# ML estimates (not first-principles results)

ML-r²SCAN+rVV10 run on PbTiO3(210) [P4mm] deposited on Mg2SiO4(010) [Pnma] (remark: this method failed a lab check) finished: work of separation = 1.91 J m-2
ML-r²SCAN run on triclinic C11H11NO4 (P1) finished: static relative permittivity = 4.09
ML-r²SCAN with HSE06 band edges run on cubic Zn4P6SN12 (I4_132), S(i) defect (remark: further charges may be stable) finished: (0/-) charge transition level above the VBM = 3.85 eV
ML-HSE06 with spin–orbit coupling run on junction between AlAs0.875P0.125 and Al0.1875In0.8125As0.9375Sb0.0625, strained to In0.375Ga0.625As (001) (remark: this method failed a lab check) finished: valence band offset (AlAs0.875P0.125 relative to Al0.1875In0.8125As0.9375Sb0.0625) = -0.62 eV
ML-r²SCAN run on RuSn/amorphous Al2O3 gate stack (remark: a learned potential made the glass; this method failed a lab check) finished: Φm,eff = 4.41 eV
ML-r²SCAN+rVV10 with HSE06 band edges run on WN(10-10) [P-6m2]/ZnO2H2(001) [P2_12_12_1], fit 2 (remark: this method failed a lab check) finished: Ec − EF at the interface = 1.41 eV
ML-HSE run on monoclinic LiNbSiO5 (C2/c) finished: predicted electronic band gap = 4.77 eV
ML-r²SCAN run on SnNi5GeTe2 (I4mm) finished: formation energy = -0.18 eV per atom
ML-r²SCAN run on SrAl2 (Fd-3m) finished: formation energy = -0.27 eV per atom
ML-r²SCAN+rVV10 run on orthorhombic NpF2Cl4 (P2_12_12) finished: effective mass of electrons = 21.0 m₀
ML-r²SCAN run on orthorhombic TaAuHg (Pnma) finished: formation energy = 0.12 eV per atom
ML-r²SCAN run on Hf80La3Si12P5 metallic glass (at.%) (remark: a learned potential made the glass) finished: energy of formation = -0.25 eV per atom